Surrogate-model predictions

{"compound": "orthorhombic Si2N2O", "system": "S on N's site next to a vacancy of Si", "method": "ML-predicted HSE06", "remark": "shallow levels aren't counted", "transition level below conduction band (-2/-3) [eV]": 2.31}